# ML estimates for materials that may not exist (not calculations)

Within ML-r²SCAN, monoclinic CuCrHfS₄ in P2/m, monoclinic (remark: without LO-TO splitting) is found to have a highest Γ-point phonon frequency of 373 1/cm.
trigonal chromium(III) sulfide was studied in ML-r²SCAN (remark: without LO-TO splitting), where its highest Γ-point phonon frequency equals 378 1/cm.